Estimates, from a fitted model

For each compound: ML-estimated band gap [eV]; ML-estimated enthalpy of formation ΔH_f [eV/atom]; ML-estimated thermal conductivity [W/(m K)]
Bi3FeCr2O12 = 1.53 -1.54 1.74
Rb3PrCdSi3Se10 = 2.48 -1.14 0.497
Ba2SrPrO6 = 3.65 -3.02 1.38
SrLaScS4 = 2.50 -2.39 1.47
Ag3BiSI3Cl = 1.75 -0.40 0.161
Sr2CdAs1.7P0.3 = 1.19 -1.03 1.12
Mg2SiSe4 = 3.02 -1.12 1.66
V2.06S2.8Se0.2 = 0.27 -1.12 2.72